{"compound": "monoclinic B4C", "space_group": "Cm, #8", "system": "H_i", "method": "an ML model of the study of a defect (r²SCAN, against HSE06's band edges)", "remark": "further charges may be stable", "E_f(defect) at E_F = (E_V + E_C)/2 for the most favorable chemical potentials [eV]": 2.4}
{"compound": "tetragonal GeS2", "space_group": "I-42d, #122", "system": "Ga_Ge", "method": "an ML model of the study of a defect (r²SCAN, against HSE06's band edges)", "remark": "further charges may be stable", "E_f(defect) at E_F = (E_V + E_C)/2 for the most favorable chemical potentials [eV]": 0.2}
{"compound": "orthorhombic Ti7SiO16", "space_group": "Immm, #71", "system": "V_Si, in the growth that favours it most", "method": "ML-r²SCAN with HSE06 band edges", "remark": "further charges may be stable", "midgap formation energy [eV]": 3.1}
{"compound": "GaTeCl", "space_group": "Pnnm", "system": "Sc on Ga's site, in the growth that favours it most", "method": "ML-r²SCAN+rVV10 with HSE06 band edges", "remark": "further charges may be stable", "midgap formation energy [eV]": 1.5}
{"compound": "Zn4BeS5", "space_group": "I-4m2", "system": "Sc on Be's site, in the growth that favours it most", "method": "ML-r²SCAN with HSE06 band edges", "remark": "further charges may be stable", "midgap formation energy [eV]": 1.0}
{"compound": "hexagonal CaZnOS", "space_group": "P6_3mc, #186", "system": "Sb_S", "method": "an ML model of the study of a defect (r²SCAN, against HSE06's band edges, with one trapped carrier's self-interaction removed)", "remark": "further charges may be stable", "E_f(defect) at E_F = (E_V + E_C)/2 for the most favorable chemical potentials [eV]": 1.8}
{"compound": "hexagonal Bi2Si3O9", "space_group": "P6_3/m, #176", "system": "Mg_Bi, in the growth that favours it most", "method": "ML-r²SCAN with HSE06 band edges", "remark": "further charges may be stable", "midgap formation energy [eV]": 1.3}
{"compound": "triclinic Zn6Hg3Ge2PtSe8S4", "space_group": "P-1, #2", "system": "V_Zn, in the growth that favours it most", "method": "ML-r²SCAN+rVV10 with HSE06 band edges", "remark": "further charges may be stable", "midgap formation energy [eV]": 1.0}
{"compound": "monoclinic RhNbO4", "space_group": "C2/m, #12", "system": "Rh_Nb, in the growth that favours it most", "method": "ML-r²SCAN with HSE06 band edges", "remark": "further charges may be stable", "midgap formation energy [eV]": 0.7}
{"compound": "cubic BiRhSe", "space_group": "P2_13, #198", "system": "Br_Se, in the growth that favours it most", "method": "ML-r²SCAN with HSE06 band edges", "remark": "further charges may be stable", "midgap formation energy [eV]": 0.6}
{"compound": "rhombohedral SiC", "space_group": "R3m, #160", "system": "Co_Si", "method": "an ML model of the study of a defect (r²SCAN, against HSE06's band edges)", "remark": "further charges may be stable", "E_f(defect) at E_F = (E_V + E_C)/2 for the most favorable chemical potentials [eV]": 3.8}
{"compound": "rhombohedral CsLi2As", "space_group": "R-3c, #167", "system": "Ba_Cs, in the growth that favours it most", "method": "ML-r²SCAN with HSE06 band edges", "remark": "further charges may be stable", "midgap formation energy [eV]": 0.1}
{"compound": "monoclinic Sc4As2S3", "space_group": "Cm, #8", "system": "S_As, in the growth that favours it most", "method": "ML-r²SCAN+rVV10 with HSE06 band edges", "remark": "further charges may be stable", "midgap formation energy [eV]": -0.3}
{"compound": "TiSnO4", "space_group": "Cm", "system": "Al on Ti's site, in the growth that favours it most", "method": "ML-r²SCAN with HSE06 band edges", "remark": "further charges may be stable", "midgap formation energy [eV]": 0.4}
{"compound": "In2CrO6", "space_group": "P212121", "system": "interstitial Ag", "method": "an ML model of the study of a defect (r²SCAN, against HSE06's band edges)", "remark": "further charges may be stable", "E_f(defect) at E_F = (E_V + E_C)/2 for the most favorable chemical potentials [eV]": 1.5}
{"compound": "MgV2ZnO7", "space_group": "Pbcn", "system": "Ru on V's site", "method": "an ML model of the study of a defect (r²SCAN, against HSE06's band edges)", "remark": "further charges may be stable", "E_f(defect) at E_F = (E_V + E_C)/2 for the most favorable chemical potentials [eV]": 1.7}